Output of a DFT surrogate for known or invented materials (not simulated directly):

| Crystal | Theory | Remark | Unrelaxed work of separation [J/m²] |
|---|---|---|---|
| NiZn on amorphous HfO2 with 4.5 O/nm² between them | ML-r2SCAN meta-GGA | a learned potential made the glass | 2.92 |
| Os3Pt–a-Al2O3 interface | ML-r2SCAN meta-GGA | a learned potential made the glass | 1.52 |
| crystalline RuW–a-Al2O3 interface, with 7 O/nm² at the interface | ML-r2SCAN meta-GGA | a learned potential made the glass | 1.69 |
| Ba3Ti–a-SiO2 interface | ML-r2SCAN meta-GGA | a learned potential made the glass | 3.00 |
| AgZr–a-HfO2 interface | ML-r2SCAN meta-GGA | a learned potential made the glass | 2.13 |
| Ru3Zn–a-ZrO2 interface, with 2 O/nm² at the interface | ML-r2SCAN meta-GGA | a learned potential made the glass | 2.21 |
| largely disordered Ti–a-HfSiO4 interface, with 7 O/nm² at the interface | ML-r2SCAN meta-GGA | a learned potential made the glass | 2.25 |
| ZrNi–a-ZrO2 interface | ML-r2SCAN meta-GGA | a learned potential made the glass | 3.66 |
| crystalline Mo3ZrN4 on amorphous Al2O3 | ML-r2SCAN meta-GGA | a learned potential made the glass | 1.65 |
| crystalline TiWN2–a-ZrO2 interface, with 7 O/nm² at the interface | ML-r2SCAN meta-GGA | a learned potential made the glass | 4.45 |
| Au3Be–a-SiO2 interface | ML-r2SCAN meta-GGA | a learned potential made the glass | 0.49 |
| Co3Lu–a-ZrO2 interface | ML-r2SCAN meta-GGA | a learned potential made the glass | 3.38 |